Properties predicted by machine learning for real and hypothetical materials (not calculations).

MnHf(BO3)2 (R-3), (11-20) surface by ML-r2SCAN+U → ionization potential 6.29 eV
Cs₂ZnSnTe₄(001) surface (C2/c) by ML-r2SCAN+rVV10 → ionization potential 4.36 eV
Al₅Mo₆N₁₃(010) surface (Cc) by ML-r2SCAN+rVV10 → ionization potential 4.18 eV
LiInTi2O6 (Pmc21), (110) surface by ML-DFT-r2SCAN → ionization potential 7.11 eV
BaSiTeS2 (Pnma), (001) surface by ML-DFT-r2SCAN → ionization potential 5.09 eV
In₃Ga₁₀Sb₆As₇(211) surface (I23) by ML-r2SCAN+rVV10 → ionization potential 4.93 eV
PbLuS2F (P4/nmm), (001) surface by ML-r2SCAN+rVV10 → ionization potential 4.93 eV
CsPSe₃(013) surface (Pm) by ML-r2SCAN+rVV10 → ionization potential 4.95 eV
NaMnPaS4 (Imma), (112) surface by ML-DFT-r2SCAN → ionization potential 5.26 eV
LaTiO₃(011) surface (Pnma) by ML-r2SCAN+U+rVV10 → ionization potential 2.90 eV
GaAl₂Sb₃(2-1-13) surface (P31m) by ML-r2SCAN+rVV10 → ionization potential 4.97 eV
BeCN₂(01-12) surface (R-3m) by ML-DFT-r2SCAN → ionization potential 5.85 eV
Sr₈Ge₄O₁₇(110) surface (Cm) by ML-DFT-r2SCAN → ionization potential 4.85 eV
Si2GeS5 (P-4m2), (001) surface by ML-DFT-r2SCAN → ionization potential 5.82 eV
LiTl₂TaS₄(10-1) surface (C2/m) by ML-DFT-r2SCAN → ionization potential 5.17 eV
C₈H₈N₂O₄(01-1) surface (P-1) by ML-DFT-r2SCAN → ionization potential 5.96 eV
C₁₂H₆N₂S₃(10-1) surface (P-1) by ML-DFT-r2SCAN → ionization potential 5.08 eV
LaAsSe₃(110) surface (Pna2₁) by ML-DFT-PBEsol → ionization potential 5.14 eV
KY₅Se₈(20-1) surface (C2/m) by ML-r2SCAN+rVV10 → ionization potential 4.71 eV
Sr₃SeS₂(010) surface (Cc) by ML-DFT-r2SCAN → ionization potential 4.57 eV
Mg₃Ge₂O₇(110) surface (Cmc2₁) by ML-DFT-r2SCAN → ionization potential 6.83 eV
MnSb₂O₆(0001) surface (P-31m) by ML-DFT-r2SCAN → ionization potential 5.89 eV
ScTiTaO₆(010) surface (Pna2₁) by ML-DFT-r2SCAN → ionization potential 7.79 eV
GeSi2As3 (C2/m), (20-1) surface by ML-DFT-r2SCAN → ionization potential 5.37 eV